Rough figures, taken from calculations and perturbed at random.

With the approximate HSE06 + spin-orbit coupling functional, the conduction band offset ΔEc (positive if lower in In0.625Al0.375As0.3125P0.6875) for the junction between In0.625Al0.375As0.3125P0.6875 and In0.6875Al0.25Ga0.0625As0.9375P0.0625 grown on InP(001) works out to about -0.43 eV.
We consider Nb3Au (110)/InGaAs2 (100) [zincblende (110)] (remark: this method failed a lab check: a barrier's change between two metals on one substrate), for which the approximate r2SCAN+rVV10 with HSE06 band edges hole injection barrier is 0.9 eV.
We report the approximate r2SCAN ΔE relative to the closest pair (lowest found, q = +1, d = 4.54 Å) for a complex of a lanthanum-on-hafnium substitution and a tungsten-on-hafnium substitution in monoclinic HfO2 as about 0.41 eV.
At the approximate HSE06 level, the charge-state transition level (+1/0) referenced to the VBM for C on Si's site next to Mg on Si's site in alpha-quartz SiO2 (P3221) (remark: the host may rearrange around C_Si–Mg_Si(+1); C_Si–Mg_Si can rearrange into a lower defect) is about 0.4 eV.
The approximate r2SCAN number for the upper bound on the 3D migration barrier of interstitial argon diffusion in orthorhombic YF3 (Pnma, net charge 0) (remark: In r2SCAN another form that isn't compact lies up to 0.2 eV below the one that the barrier counts from) is 1.26 eV.
Evaluating the interfacial segregation energy relative to bulk In0.5Al0.5P for the fluorine interstitial at the interface between In0.5Al0.5P and the In0.5Ga0.5P(001) substrate (incorporated dose: 1.55x10^14 at/cm2) with approximate HSE06 gives about 0.0 eV.
